Surrogate-model predictions

At the ML-predicted r2SCAN+rVV10 level, a film of Nb₂B₃(010) on Ga(111) shows an ideal work of separation of 3.28 J m⁻².

At the ML-predicted r2SCAN+rVV10 level, TaC(110) with a Sr(111) overlayer (remark: this method has passed no lab check, and failed one on pairs that react) shows an ideal work of separation of 2.77 J m⁻².

According to ML-predicted r2SCAN+rVV10, a film of ZrAl₃(001) on FePd(001) has an ideal work of separation of 4.45 J m⁻².

At the ML-predicted r2SCAN+rVV10 level, a film of MgAu(111) on Ir₂P(111) shows an ideal work of separation of 2.52 J m⁻².